Approximate values: calculated results with some random noise added.

Question: For a P–vacancy defect pair (P_Te–Va_Zn) in sphalerite ZnTe (remark: P_Te–v_Zn can rearrange into a lower defect), what is the binding energy E_b (neutral defects, positive means attraction) in approximate HSE06? Answer: 0.09 eV.
For a system consisting of Ca on Ga's site next to Ca on Ga's site in wurtzite GaN (P63mc), the approximate HSE06 binding energy E_b (neutral defects, positive means attraction) is about -0.58 eV.
Within approximate HSE06, the binding energy E_b (neutral defects, positive means attraction) for a B–H defect pair (B_Be–Hᵢ) in wurtzite BeO comes to about 4.78 eV.
For a system consisting of Cl on S's site next to a vacancy of S in 2H-WS2 (P63/mmc), the approximate HSE06 binding energy E_b (neutral defects, positive means attraction) is about 0.78 eV.
Our approximate HSE06 estimate of the binding energy E_b (neutral defects, positive means attraction) for Ge on Zr's site next to interstitial O in monoclinic ZrO2 (P21/c) is 0.57 eV.
Approximate HSE06 binding energy E_b (neutral defects, positive means attraction) for a N–Si defect pair (N_O–Si_Ge) in rutile GeO₂: 0.25 eV.
As for a F–vacancy defect pair (F_O–Va_O) in cassiterite (SnO₂), the binding energy E_b (neutral defects, positive means attraction) with approximate HSE06 comes out at about 0.66 eV.
The approximate HSE06 number for the binding energy E_b (neutral defects, positive means attraction) of N on O's site next to N on O's site in monoclinic HfO2 (P21/c) is 1.45 eV.
Approximate HSE06 puts the binding energy E_b (neutral defects, positive means attraction) for a F–N defect pair (F_O–N_O) in alpha-Al₂O₃ at 5.5 eV.
[approximate HSE06] The binding energy E_b (neutral defects, positive means attraction) for a B–H defect pair (B_Ga–Hᵢ) in zincblende GaAs (F-43m, cubic) is 1.33 eV.
The value we adopt for the approximate HSE06 binding energy E_b (neutral defects, positive means attraction) of N on Se's site next to Ta on W's site in 2H-WSe2 (P63/mmc) is 0.40 eV.
If you need the binding energy E_b (neutral defects, positive means attraction) for a Bi–F defect pair (Bi_Si–Fᵢ) in diamond cubic Si, approximate HSE06 gives about 1.80 eV.
We consider a F–H defect pair (Fᵢ–Hᵢ) in zincblende Si₀.₅Ge₀.₅ (an ordered alloy) (remark: F_i can rearrange into a lower defect), for which the approximate HSE06 binding energy E_b (neutral defects, positive means attraction) is 1.9 eV.
The approximate HSE06 functional places the binding energy E_b (neutral defects, positive means attraction) for Si on Hf's site next to W on Hf's site in HfZrO4 (Pc, an ordered alloy) at 0.3 eV.
Method: approximate HSE06; property: binding energy E_b (neutral defects, positive means attraction); structure: an Al–F defect pair (Al_Zn–F_O) in monoclinic InGaZnO₄ (P2/m, monoclinic, an ordered alloy); value: about -0.1 eV.
When a vacancy of B next to a vacancy of N in h-BN (P63/mmc) (remark: v_B can rearrange into a lower defect) is treated with approximate HSE06, the binding energy E_b (neutral defects, positive means attraction) is 6.62 eV.
Q: What is the approximate HSE06 binding energy E_b (neutral defects, positive means attraction) for a Mg–S defect pair (Mg_Al–S_N) in wurtzite AlN? A: 5.89 eV.
